Estimates, from a fitted model

# ML-estimated band gap [eV]
Al1.36Sb0.64Se0.3 = 1.3
EuMgSnSe4 [Ama2, orthorhombic] = 1.9
K2ZnTe1.6S0.4 = 2.9
Au3N = 1.1
Li2Ba0.8Ca0.2Si = 0.70
AgMg1.9Hg0.1GaS4 [I-42m, tetragonal] = 3.0
AsPIr = 1.0
TbTeCl = 1.8